ML-r²SCAN+rVV10 predicts that a film of tetragonal TiAl3(001) on tetragonal SrNb4O6(001) has a work function of TiAl3 minus that of SrNb4O6 of 1.33 eV.

ML-r²SCAN shifted to the HSE06 gap predicts that Er2Cu(SO4)2(IrO3)2 in P-1 has a direct optical absorption onset E_onset at 10 μm⁻¹ of 2.92 eV.

ML-r²SCAN shifted to the HSE06 gap gives Na4MgZnGe2O8 in #31 an index of refraction for c-polarized light (589 nm) of 1.65.

ML-r2SCAN predicts that Pa4Ti2V6C3S in Fmmm has a spectral reflectance R(λ) at 450 nm of 52.7 %.

ML-r2SCAN predicts that BeNb27Hg6Mo3 in #123 has a ρλ of 13.3 ×10⁻¹⁶ Ω m².

ML-r2SCAN gives TlVF3 in #194 an energy of the next same-spin conduction band above the lowest conduction band of 0.65 eV.

ML-r²SCAN with HSE06 band edges gives the oxygen self-interstitial in La6Mg2Si12O35 in #2 (in the growth environment that most promotes this defect) (remark: further charges may be stable) a defect formation energy of the -1 charge state for E_F at the valence band edge of 5.13 eV.

ML-r²SCAN+rVV10 shifted to the HSE06 gap predicts that Bi2Te5O13 in #2 has a direct optical absorption onset E_onset at 10 μm⁻¹ of 4.42 eV.

ML-r²SCAN+rVV10 gives K2TeGaAs2 in #64 a phonon band centre of 126 1/cm.

ML-r2SCAN predicts that Pt3Fe7 in #12 has a width of the hyperbolic frequency range of 0.000 eV.

ML-r2SCAN predicts that La9Si4Au4N4 in #146 has a cohesive energy with SOC of 5.27 eV per atom.

ML-r²SCAN+U gives Cu7InCr8O32 in P-1 (at 300 K) a median free path ℓ of the phonons that carry heat of 14.8 nm.